# A fitted model's guesses for possibly hypothetical materials

NbCuPt3As3 (P3) | ML-r2SCAN+rVV10 | heat of formation -0.37 eV/atom
Ga₂Mg₃N₄ (C2/m, #12) | ML-r2SCANh | heat of formation -0.70 eV/atom
C₂₀H₂₂Cl₂LiTa₂O₂ (P1̄, #2) | ML-r2SCAN+rVV10 | heat of formation -0.28 eV/atom
Er₂Ni₂Zr (P1̄, #2) | ML-r²SCAN | heat of formation -0.33 eV/atom